Machine-learning estimates, not calculations

{"formula": "alpha-aluminum(III) oxide", "case": "Sc_Al-Alᵢ", "xc": "estimated HSE06", "Eb for Sc_Al⁰ + Alᵢ⁺ → (Sc_Al-Alᵢ)⁺ (isolated defects minus complex) [eV]": 1.47}
{"formula": "HfO2", "sg": "Pca21", "case": "F on O's site next to interstitial Cr", "xc": "ML-HSE06", "Eb for F_O⁺ + Crᵢ²⁺ → (F_O-Crᵢ)³⁺ (isolated defects minus complex) [eV]": -0.31}
{"formula": "4H-carborundum", "case": "Li_Si-V_C", "xc": "surrogate HSE06", "Eb for Li_Si²⁻ + V_C⁰ → (Li_Si-V_C)²⁻ (isolated defects minus complex) [eV]": 3.26}
{"formula": "2H-aluminium nitride", "case": "V_N-Alᵢ", "xc": "ML-predicted HSE06", "Eb for V_N⁺ + Alᵢ³⁺ → (V_N-Alᵢ)⁴⁺ (isolated defects minus complex) [eV]": -0.55}
{"formula": "wurtzite GaN", "sg": "P63mc", "case": "O on N's site next to W on Ga's site", "xc": "surrogate HSE06", "Eb for O_N⁺ + W_Ga⁰ → (O_N-W_Ga)⁺ (isolated defects minus complex) [eV]": 0.37}
{"formula": "bixbyite In2O3", "sg": "Ia-3", "case": "Al on In's site next to La on In's site", "xc": "ML-predicted HSE06", "Eb for Fermi level at the host's own trapped hole's level (isolated defects minus complex) [eV]": 0.13}
{"formula": "elemental silicon-I", "case": "Ag_Si-Zn_Si", "xc": "ML-HSE06", "Eb for Ag_Si⁰ + Zn_Si⁻ → (Ag_Si-Zn_Si)⁻ (isolated defects minus complex) [eV]": 1.69}
{"formula": "CuAu-I ordered As₂GaIn", "sg": "P4̄m2", "case": "Al_Ga-Niᵢ, an ordered alloy", "xc": "ML-HSE06", "Eb for Al_Ga⁰ + Niᵢ⁰ → (Al_Ga-Niᵢ)⁰ (isolated defects minus complex) [eV]": 0.11}